Rough figures, taken from calculations and perturbed at random

compound  symmetry  case  theory  remark  result
bixbyite indium oxide  Ia-3, No. 206  Ga–vacancy complex (GaIn–VO)  approximate HSE06  -  binding energy (positive if they attract) (Fermi level at the host's own trapped hole's level) 0.42 eV
3C-silicon carbide  -  vacancy–vacancy complex (VC–VC)  approximate HSE06  -  binding energy (positive if they attract) (v_C(+1) + v_C(+1) → v_C–v_C(+2)) 1.08 eV
cubic yttrium oxide  Ia-3, No. 206  Ge–vacancy complex (GeY–VO)  approximate HSE06  some electrons of Ge_Y(-2) may be the host's own  binding energy (positive if they attract) (Ge_Y(-2) + v_O(0) → Ge_Y–v_O(-2)) 1.52 eV
wurtzite zinc oxide  P63mc, No. 186  Cu–Zn complex (Cu_{Zn}–Zn_{i})  approximate HSE06  Cu_Zn–Zn_i(+2) has rearranged away from the named sites  binding energy (positive if they attract) (Cu_Zn(0) + Zn_i(+2) → Cu_Zn–Zn_i(+2)) 0.37 eV
polar orthorhombic hafnium oxide  Pca21, No. 29  Zr–vacancy complex (ZrHf–VO)  approximate HSE06  -  binding energy (positive if they attract) (Zr_Hf(0) + v_O(+1) → Zr_Hf–v_O(+1)) 0.01 eV
tetragonal tin monoxide  -  vacancy–H complex (V_{O}–H_{i})  approximate HSE06  the atom fills the vacancy  binding energy (positive if they attract) (v_O(0) + H_i(+1) → v_O–H_i(+1)) 1.52 eV
h-boron nitride  P63/mmc, No. 194  O–O complex (ON–ON)  approximate HSE06  -  binding energy (positive if they attract) (O_N(0) + O_N(+1) → O_N–O_N(+1)) 0.67 eV
diamond cubic silicon  Fd-3m, No. 227  Te–Si complex (Te_{Si}–Si_{i})  approximate HSE06  the host may rearrange around Te_Si–Si_i(0)  binding energy (positive if they attract) (between neutral defects) 2.79 eV
zinc-blende indium phosphide  F-43m, No. 216  P–Se complex (PIn–SeP)  approximate HSE06  -  binding energy (positive if they attract) (between neutral defects) 0.9 eV
monoclinic ZrO2  P21/c  Cl on O's site next to Ge on Zr's site  approximate HSE06  -  binding energy (positive if they attract) (between neutral defects) 1.61 eV
wurtzite GaN  P63mc  Al on Ga's site next to In on Ga's site  approximate HSE06  -  binding energy (positive if they attract) (between neutral defects) -0.03 eV
zinc-blende gallium arsenide  F-43m, No. 216  Mg–vacancy complex (MgGa–VAs)  approximate HSE06  v_As can rearrange into a lower defect  binding energy (positive if they attract) (Fermi level at the conduction band's bottom) 0.36 eV
HZO (HfZrO4)  Pc, No. 7  Al–Ti complex (AlZr–TiHf), ordered alloy phase  approximate HSE06  -  binding energy (positive if they attract) (Al_Zr(-1) + Ti_Hf(0) → Al_Zr–Ti_Hf(-1)) 0.3 eV
beta-Ga2O3  C2/m  Hf on Ga's site next to Si on Ga's site  approximate HSE06  -  binding energy (positive if they attract) (Hf_Ga(+1) + Si_Ga(+1) → Hf_Ga–Si_Ga(+2)) -0.29 eV
quartz (silica)  P3221, No. 154  N–H complex (N_{O}–H_{i})  approximate HSE06  -  binding energy (positive if they attract) (between neutral defects) 5.29 eV
zircon-type ZrSiO4  -  F–N complex (FO–NO)  approximate HSE06  -  binding energy (positive if they attract) (F_O(+1) + N_O(+1) → F_O–N_O(+2)) 0.3 eV
cubic diamond (carbon)  -  P–H complex (P_{C}–H_{i})  approximate HSE06  -  binding energy (positive if they attract) (between neutral defects) 2.74 eV
tetragonal SrTiO3  I4/mcm  La on Sr's site next to a vacancy of Ti  approximate HSE06  sensitive to the host's soft mode; the perfect host can distort, which the reference lacks; the host may rearrange around La_Sr–v_Ti(0); La_Sr–v_Ti can rearrange into a lower defect; the host may rearrange around v_Ti(0); v_Ti can rearrange into a lower defect  binding energy (positive if they attract) (between neutral defects) 1.95 eV
2H-tungsten diselenide  P63/mmc, No. 194  vacancy–H complex (V_{W}–H_{i})  approximate HSE06  -  binding energy (positive if they attract) (between neutral defects) 2.26 eV
alpha-alumina  R-3c, No. 167  Ga–vacancy complex (GaAl–VAl)  approximate HSE06  Ga_Al–v_Al can rearrange into a lower defect; v_Al can rearrange into a lower defect  binding energy (positive if they attract) (Ga_Al(0) + v_Al(-2) → Ga_Al–v_Al(-2)) 0.11 eV
CaF2  Fm-3m  Y on Ca's site next to a vacancy of F  approximate HSE06  -  binding energy (positive if they attract) (between neutral defects) 0.95 eV
hexagonal lanthanum oxide  P-3m1, No. 164  Hf–Sr complex (HfLa–SrLa)  approximate HSE06  -  binding energy (positive if they attract) (Hf_La(+1) + Sr_La(0) → Hf_La–Sr_La(+1)) 0.74 eV
rhombohedral lanthanum aluminate  R-3c, No. 167  Ca–Mg complex (CaLa–MgAl)  approximate HSE06  the host may rearrange around Ca_La–Mg_Al(+2)  binding energy (positive if they attract) (Fermi level at the valence band's top) 0.55 eV
InGaZnO4  P2/m  Ga on Zn's site next to interstitial O, an ordered alloy  approximate HSE06  -  binding energy (positive if they attract) (Ga_Zn(+1) + O_i(0) → Ga_Zn–O_i(+1)) -0.46 eV
2H-WS2  P63/mmc  N on S's site next to Nb on W's site  approximate HSE06  -  binding energy (positive if they attract) (Fermi level at the valence band's top) -0.16 eV
sinoite (disilicon dinitride oxide)  -  N–N complex (NO–NO)  approximate HSE06  -  binding energy (positive if they attract) (N_O(0) + N_O(+1) → N_O–N_O(+1)) 2.53 eV